Surrogate-model predictions

Task: estimate the ML-predicted r²SCAN+rVV10 result for hexagonal NdGa2(10-12)/cubic TiC(100).
Answer: work of separation (WoS) 2.15 J m-2

Q: What does ML-predicted r²SCAN+rVV10 give for Cmce Ga(100) on P-3m1 SiTe2(0001)?
A: The work of separation (WoS) is 0.59 J m-2.